Estimates for ideal, clean interfaces

film of cubic SrTl(111) on tetragonal Ta5Si3(101) / estimated r²SCAN+rVV10 / ideal work of separation 2.12 J m⁻²
film of cubic TiTc(110) on hexagonal LaZn5(11-21) / estimated r²SCAN+rVV10 / ideal work of separation 3.06 J m⁻²
CoAl(110)/CaZrO3(001) interface / estimated r²SCAN+rVV10 (remark: this method failed a lab check: a work of adhesion's change between two substrates) / ideal work of separation 1.39 J m⁻²
film of TiSi2(010) [Cmcm] on cubic Co2MnGa(100) / estimated r²SCAN+rVV10 / ideal work of separation 4.49 J m⁻²
film of cubic Ta(111) on tetragonal SrNb4O6(001) / estimated r²SCAN+rVV10 / ideal work of separation 2.38 J m⁻²
film of tetragonal ZrS(001) on cubic Ge(100) / estimated r²SCAN+rVV10 (remark: this method failed a lab check: work of separation) / ideal work of separation 0.85 J m⁻²
film of cubic ScSb(100) on cubic SrTl(111) / estimated r²SCAN+rVV10 / ideal work of separation 1.04 J m⁻²
film of cubic YIr2(111) on cubic CdTe(100) / estimated r²SCAN+rVV10 (remark: this method failed a lab check: work of separation) / ideal work of separation 2.12 J m⁻²
TiN(001)/Ni2B(112) interface / estimated r²SCAN+rVV10 (remark: this method has passed no lab check, and failed one on pairs that react) / ideal work of separation 2.44 J m⁻²
film of hexagonal CrSb(0001) on hexagonal Ti3Al(10-10) / estimated r²SCAN+rVV10 / ideal work of separation 3.04 J m⁻²
Pd(001)/corundum-structured Ga2O3(11−20) interface / estimated r²SCAN+rVV10 (remark: this method failed a lab check: a work of adhesion's change between two substrates) / ideal work of separation 1.36 J m⁻²
R-3m BaGeF6(01-12) on P-3m1 MgBe2N2(10-11) / estimated r²SCAN+rVV10 / ideal work of separation 0.78 J m⁻²